Surrogate-model predictions

## Fm-3m NiSi2(111) on Pm-3m PrCd(111)
surrogate r2SCAN+rVV10 results
work of separation: 2.4 J/m²

## HfRu(100) on SrHfO3(101)
surrogate r2SCAN+rVV10 results
remark: this method failed a lab check: work of separation
work of separation: 2 J/m²